Estimates from a network trained on simulations for known or invented materials (not calculations):

Ag2WO4 [P-1], Zn on Ag's site by ML-r2SCAN with HSE06 band edges (remark: further charges may be stable) → acceptor ionization energy (0/-) 2.74 eV
Lu2Mg5O8 [I4/mmm, No. 139], vacant oxygen site by ML-r2SCAN+rVV10 with HSE06 band edges (remark: further charges may be stable) → acceptor ionization energy (0/-) 5.46 eV
Cd2SnSiP4 [I-4], Sb on Sn's site by ML-r2SCAN with HSE06 band edges (remark: further charges may be stable) → acceptor ionization energy (0/-) 1.77 eV
InMgPSTe [P-1, No. 2], vacant sulfur site by ML-r2SCAN+rVV10 with HSE06 band edges (remark: further charges may be stable) → acceptor ionization energy (0/-) 1.07 eV
Zn2TeSe [R3m], Sm on Te's site by ML-r2SCAN+rVV10 with HSE06 band edges (remark: further charges may be stable; 4f levels left out) → acceptor ionization energy (0/-) 1.04 eV
AsAuO4 [C2/c, No. 15], nitrogen atom occupying an oxygen lattice site by ML-r2SCAN with HSE06 band edges (remark: further charges may be stable) → acceptor ionization energy (0/-) 2.82 eV
AsCdPSe [Cc, No. 9], vacant phosphorus site by ML-HSE06 (remark: further charges may be stable) → acceptor ionization energy (0/-) 0.84 eV
Fe4N12OP6 [I-43m, No. 217], carbon atom occupying a phosphorus lattice site by ML-DD-RSH-CAM (remark: further charges may be stable) → acceptor ionization energy (0/-) 2.12 eV